Estimates for ideal, clean interfaces

{"formula": "hexagonal TaB2(10-12)/trigonal TiSe2(0001) interface", "xc": "estimated r²SCAN+rVV10", "W_sep [J/m^2]": 1.5}
{"formula": "β-BaO2H2(001)/rhombohedral NaLuS2(0001) interface", "xc": "estimated r²SCAN+rVV10", "W_sep [J/m^2]": 1}
{"formula": "Pm-3m YB6(110) on Fm-3m NdTe(100)", "xc": "estimated r²SCAN+rVV10", "W_sep [J/m^2]": 1.6}
{"formula": "B2 TbMg(100)/bcc Cs(100) interface", "xc": "estimated r²SCAN+rVV10", "W_sep [J/m^2]": 0.6}
{"formula": "CsCl-type HoHg(110)/cubic CoSi(110) interface", "xc": "estimated r²SCAN+rVV10", "W_sep [J/m^2]": 2.7}
{"formula": "β-Mo2N(001)/cubic LaS(100) interface", "xc": "estimated r²SCAN+rVV10", "W_sep [J/m^2]": 1.7}
{"formula": "tetragonal TiGa3(101)/tetragonal W5Si3(101) interface", "xc": "estimated r²SCAN+rVV10", "W_sep [J/m^2]": 4.2}
{"formula": "413 MAX phase AlTi4N3(0001)/orthorhombic CaSO4(001) interface", "xc": "estimated r²SCAN+rVV10", "remark": "this method failed a lab check: work of separation", "W_sep [J/m^2]": 0.8}
{"formula": "orthorhombic Ni2Ge(001)/orthorhombic CaNb2O4(010) interface", "xc": "estimated r²SCAN+rVV10", "remark": "this method failed a lab check: work of separation", "W_sep [J/m^2]": 1.5}
{"formula": "α2-Ti3Al(0001)/fcc Pt(100) interface", "xc": "estimated r²SCAN+rVV10", "W_sep [J/m^2]": 6.2}
{"formula": "Ni(111) on V-ended SrVO3(001) (cubic perovskite structure)", "xc": "estimated r²SCAN+rVV10", "remark": "this method has passed no lab check, and failed one on pairs that react", "W_sep [J/m^2]": 1.8}
{"formula": "monoclinic Pt3Si(110)/cubic Na2Se(110) interface", "xc": "estimated r²SCAN+rVV10", "remark": "this method failed a lab check: work of separation", "W_sep [J/m^2]": 1.2}